P6₃/mmc thallium(0001) grown on R-3 ZnPtF₆(01-12)
functional: ML-r2SCAN+rVV10
interface dipole: -3.44 eV

monoclinic potassium sodium gold antimonide KNa₃Au₂Sb₂ [Pm]
functional: ML-r2SCAN+rVV10
estimated SOC-corrected minimum direct gap: 0.60 eV